Surrogate-model predictions

{"formula": "Zn(0001) on top of IrO2(101)", "xc": "ML-predicted r2SCAN+rVV10", "remark": "this method has passed no lab check, and failed one on pairs that react", "separation work [J/m2]": 2.16}
{"formula": "Mo(110) on top of MgB-terminated MgB2(10−14)", "xc": "ML-predicted r2SCAN+rVV10", "remark": "this method has passed no lab check, and failed one on pairs that react", "separation work [J/m2]": 3.29}
{"formula": "oP10-CrB4(100) covered by B2 HoRh(110)", "xc": "ML-predicted r2SCAN+rVV10", "ideal work of separation (W_sep) [J/m2]": 4.29}
{"formula": "orthorhombic Sr2SnS4(100) covered by D03 LaMg3(110)", "xc": "ML-predicted r2SCAN+rVV10", "remark": "this method failed a lab check: work of separation", "ideal work of separation (W_sep) [J/m2]": 1.64}
{"formula": "orthorhombic AlGaN2(100) [wurtzite (11-20)] covered by cubic YMg(110)", "xc": "ML-predicted r2SCAN+rVV10", "remark": "this method failed a lab check: work of separation", "ideal work of separation (W_sep) [J/m2]": 2.5}
{"formula": "rhombohedral CuInO2(11-20) covered by cubic CoAl2O4(100)", "xc": "ML-predicted r2SCAN+rVV10", "ideal work of separation (W_sep) [J/m2]": 1.67}
{"formula": "cubic NbRuSb(110) covered by cubic RuAl(100)", "xc": "ML-predicted r2SCAN+rVV10", "remark": "this method failed a lab check: work of separation", "ideal work of separation (W_sep) [J/m2]": 4.38}
{"formula": "trigonal CaO2H2(0001) covered by monoclinic CoGe(100)", "xc": "ML-predicted r2SCAN+rVV10", "remark": "this method failed a lab check: work of separation", "ideal work of separation (W_sep) [J/m2]": 0.41}
{"formula": "Pnma CaTiO3(010) on Fm-3m YN(100)", "xc": "ML-predicted r2SCAN+rVV10", "ideal work of separation (W_sep) [J/m2]": 1.36}
{"formula": "Pb(001) on top of ZnTiO3(0001)", "xc": "ML-predicted r2SCAN+rVV10", "remark": "this method failed a lab check: a work of adhesion's change between two substrates", "separation work [J/m2]": 0.59}
{"formula": "Fm-3m CoSi2(111) on R-3m BaTiF6(11-20)", "xc": "ML-predicted r2SCAN+rVV10", "remark": "this method failed a lab check: work of separation", "ideal work of separation (W_sep) [J/m2]": 0.42}
{"formula": "P-6m2 MoP(10-11) on Fm-3m Pd(111)", "xc": "ML-predicted r2SCAN+rVV10", "ideal work of separation (W_sep) [J/m2]": 4.05}
{"formula": "trigonal SnSe2(0001) covered by hexagonal Nb4AlC3(0001)", "xc": "ML-predicted r2SCAN+rVV10", "remark": "this method failed a lab check: work of separation", "ideal work of separation (W_sep) [J/m2]": 3.49}
{"formula": "Cu(111) on top of HfN(110)", "xc": "ML-predicted r2SCAN+rVV10", "remark": "this method has passed no lab check, and failed one on pairs that react", "separation work [J/m2]": 3.13}
{"formula": "tetragonal Hf5Te4(110) covered by CsCl-type TmTl(100)", "xc": "ML-predicted r2SCAN+rVV10", "ideal work of separation (W_sep) [J/m2]": 1.76}
{"formula": "Zr(0001) on top of TaC(110)", "xc": "ML-predicted r2SCAN+rVV10", "remark": "this method has passed no lab check, and failed one on pairs that react", "separation work [J/m2]": 5.36}